| formula | symmetry | method | result |
|---|---|---|---|
| tetragonal BaMn₄Ge₂(2 2 1) slab | P4₂/mnm, no. 136 | ML-r2SCAN meta-GGA | adsorption energy of O by r2SCAN -1.77 eV |
| monoclinic Ca₂Hf₃Sb₃AsRh₄(1 1 2) slab | C2/m, no. 12 | ML-RPBE | adsorption energy of Cl by RPBE -2.02 eV |